Machine-learning estimates, not calculations

Calculations on C_Hf–Lu_Hf in monoclinic hafnium oxide with surrogate HSE06 (remark: shallow levels aren't counted) yield a (2+/+) defect level below the bottom of the conduction band of 5.15 eV.
Calculations on S_O–Sb_Zr in monoclinic zirconia (P21/c, no. 14) with ML-predicted HSE06 (remark: shallow levels aren't counted) yield a (7+/5+) defect level below the bottom of the conduction band of 4.51 eV.
With estimated HSE06, we obtain for Se_Si–C_i in zinc blende silicon carbide (remark: shallow levels aren't counted) a donor ionization energy (+/0) of 1.61 eV.